Estimated by a model fitted to DFT

formula; method; remark; work per unit area to separate the interface into two free surfaces [J m⁻²]
orthorhombic PdS₂(001)/monoclinic ZrSe₃(001) stack; ML-predicted r²SCAN+rVV10; -; 0.3
orthorhombic ZrSi(010)/PbFCl-type LaSF(001) stack; ML-predicted r²SCAN+rVV10; this method failed a lab check: work of separation; 0.6